Surrogate-model predictions

crystal	method	remark	work of separation [J/m2]
film of Mo (110) on rutile-type IrO2 (110)	ML-predicted r2SCAN+rVV10	this method has passed no lab check, and failed one on pairs that react	4
hexagonal Co (10-10) on a Ru2B3 (10-11) substrate	ML-predicted r2SCAN+rVV10	-	4.3
Ti (0001) on an YbSi2 (10-11) substrate	ML-predicted r2SCAN+rVV10	-	3.3
Im-3m Cs(110) on Fm-3m SrF2(111)	ML-predicted r2SCAN+rVV10	this method failed a lab check: work of separation	0.2
film of Pt (111) on orthorhombic perovskite-type CaTiO3 (100)	ML-predicted r2SCAN+rVV10	this method failed a lab check: a work of adhesion's change between two substrates	1.1
W2C (111) on an Os (0001) substrate	ML-predicted r2SCAN+rVV10	-	5.1
C2/m Pt3Si(11-1) on R-3 CaPtF6(11-20)	ML-predicted r2SCAN+rVV10	this method failed a lab check: work of separation	0.9
hexagonal NbN (10-11) on a PtCoO2 (01-12) substrate	ML-predicted r2SCAN+rVV10	-	3.6